Surrogate-model predictions

Q: What does ML-predicted r²SCAN+rVV10 give for P63/mmc PtSb(10-10) on P-3m1 SnS2(0001) (remark: this method failed a lab check: work of separation)?
A: The interface separation energy is 0.27 J m⁻².

Task: estimate the ML-predicted r²SCAN+rVV10 result for CuZn(110) on LiGaO2(010) (β-NaFeO2 structure) (remark: this method failed a lab check: a work of adhesion's change between two substrates).
Answer: work of interfacial separation per unit area 1.23 J m⁻²

Q: What does ML-predicted r²SCAN+rVV10 give for tetragonal Sr3Ti2O7(001)/orthorhombic AlInN2(100) [wurtzite (11-20)]?
A: The interface separation energy is 2.46 J m⁻².

Task: estimate the ML-predicted r²SCAN+rVV10 result for hexagonal CuScO2(10-10)/hexagonal InGaO3(0001).
Answer: interface separation energy 1.79 J m⁻²

Q: What does ML-predicted r²SCAN+rVV10 give for hexagonal LaZn5(0001)/cementite-type Cr3C(010)?
A: The interface separation energy is 4.37 J m⁻².

Task: estimate the ML-predicted r²SCAN+rVV10 result for hexagonal Hf(0001)/cubic ZrMo2(100).
Answer: interface separation energy 4.21 J m⁻²

Task: estimate the ML-predicted r²SCAN+rVV10 result for Pm-3m YPd3(111) on P-6m2 MoC(11-20).
Answer: interface separation energy 3.77 J m⁻²

Task: estimate the ML-predicted r²SCAN+rVV10 result for Os(0001) on CaWO4(001) (scheelite structure) (remark: this method failed a lab check: a work of adhesion's change between two substrates).
Answer: work of interfacial separation per unit area 0.87 J m⁻²

Q: What does ML-predicted r²SCAN+rVV10 give for Cmcm TaB(010) on I-43d Sc4C3(100) (remark: this method failed a lab check: work of separation)?
A: The interface separation energy is 4.35 J m⁻².

Task: estimate the ML-predicted r²SCAN+rVV10 result for Ce(111) on Al2O3(0001) (corundum structure) (remark: this method failed a lab check: a work of adhesion's change between two substrates).
Answer: work of interfacial separation per unit area 1.98 J m⁻²

Task: estimate the ML-predicted r²SCAN+rVV10 result for MAX-phase Zr2InN(10-10)/tetragonal ZrO2(101) (remark: this method failed a lab check: work of separation).
Answer: interface separation energy 1.03 J m⁻²

Task: estimate the ML-predicted r²SCAN+rVV10 result for P-6m2 MoC(11-20) on P31c Si3N4(10-10) (remark: this method failed a lab check: work of separation).
Answer: interface separation energy 2.59 J m⁻²

Q: What does ML-predicted r²SCAN+rVV10 give for Pnma Cr3C2(100) on P21/c Ca3WO6(001) (remark: this method failed a lab check: work of separation)?
A: The interface separation energy is 2.06 J m⁻².

Task: estimate the ML-predicted r²SCAN+rVV10 result for trigonal BaSb2O6(11-20)/tetragonal MgH2(100).
Answer: interface separation energy 1.74 J m⁻²

Q: What does ML-predicted r²SCAN+rVV10 give for hexagonal NbN(10-12)/chalcopyrite MgGeP2(101) (remark: this method failed a lab check: work of separation)?
A: The interface separation energy is 2.82 J m⁻².

Q: What does ML-predicted r²SCAN+rVV10 give for B2 PrMg(110)/orthorhombic ZrGe2(010)?
A: The interface separation energy is 2.62 J m⁻².